Rough figures, taken from calculations and perturbed at random.

We consider a PbSe(110) (Fm-3m)/Te(10-10) (P3_121) heterostructure, for which the approximate r2SCAN+rVV10 with HSE06 band edges conduction band offset Ec(PbSe) − Ec(Te) is about 0.90 eV.
Modelling a ScPO4(110) (I4_1/amd)/4H SiC(11-20) heterostructure with approximate r2SCAN+rVV10 with HSE06 band edges, one finds that the conduction band offset Ec(ScPO4) − Ec(SiC) is about -0.05 eV.
For the conduction band offset Ec(CuGaTe2) − Ec(BaZnF4) of a CuGaTe2(110) (I-42d)/BaZnF4(010) (Cmc2_1) heterostructure, approximate r2SCAN+rVV10 with HSE06 band edges yields -1.4 eV.
The entry for Immm K2PtS2(001) on Pnma GeS(001) records the approximate r2SCAN+rVV10 with HSE06 band edges conduction band offset Ec(K2PtS2) − Ec(GeS) as 0.6 eV.
If you need the conduction band offset Ec(GaP) − Ec(Zn3P2) for F-43m GaP(100) on P42/nmc Zn3P2(001), approximate r2SCAN+rVV10 with HSE06 band edges gives about 0.24 eV.
For R3m RbIO3(11-20) on F-43m ZnTe(110), the conduction band offset Ec(RbIO3) − Ec(ZnTe) expected from approximate r2SCAN+rVV10 with HSE06 band edges is -1.24 eV.
Density functional theory with approximate r2SCAN+rVV10 with HSE06 band edges puts the conduction band offset Ec(CdS) − Ec(SrCaGe) for P63mc CdS(0001)A on Pnma SrCaGe(001) at -0.66 eV.
